Q: What does ML-r²SCAN+rVV10 with HSE06 band edges give for Pt(001) on top of ZrSiO4(101)?
A: The electron Schottky barrier is 3.61 eV.

Q: What does ML-r²SCAN+rVV10 with HSE06 band edges give for Al3Sc(111) on top of CaCO3(10−14)?
A: The electron Schottky barrier is 2.92 eV.

Task: estimate the ML-r²SCAN+rVV10 with HSE06 band edges result for Pd(001) on top of ZnF2(110).
Answer: electron Schottky barrier 1.85 eV

Q: What does ML-r²SCAN+rVV10 with HSE06 band edges give for Ba(110) on top of Sr-terminated SrHfO3(101)?
A: The electron Schottky barrier is 1.21 eV.

Q: What does ML-r²SCAN+rVV10 with HSE06 band edges give for Rh(111) on top of InTaO4(010)?
A: The electron Schottky barrier is 2.04 eV.

Task: estimate the ML-r²SCAN+rVV10 with HSE06 band edges result for W(110) on top of MgTiO3(10−14).
Answer: electron Schottky barrier 0.95 eV

Task: estimate the ML-r²SCAN+rVV10 with HSE06 band edges result for In(101) on top of diamond-structured C(110).
Answer: electron Schottky barrier 4.10 eV

Q: What does ML-r²SCAN+rVV10 with HSE06 band edges give for Sn(100) on top of Sb2O3(100)?
A: The electron Schottky barrier is 1.25 eV.